Compound & Space group & Case & Theory & Specific surface energy [J/m2] \\
\hline
Mn$_2$BaSi$_2$ & P4/mmm, #123 & (105) face & ML-r2SCAN & 0.97 \\
Fe$_2$InTlMn$_4$C$_2$ & P-3m1, #164 & (10-12) face & ML-r2SCAN & 1.37 \\
S3Sb & Pnnm & (100) surface & ML-r2SCAN & 0.09 \\
NbIrS & P2$_1$3, #198 & (210) face & ML-r2SCAN & 1.63 \\
Mg$_2$AgSbAs & Cm, #8 & (010) face & ML-r²SCAN+rVV10 & 0.67 \\
K$_2$PoO$_6$H$_6$ & C2/m, #12 & (20-1) face & ML-r²SCAN+U & 0.21 \\
Sc7Fe2Te2 & Imm2 & (010) surface & ML-vdW-DF3-opt2 & 0.92 \\
AlLiC & Pnma, #62 & (011) face & ML-r2SCAN & 1.20 \\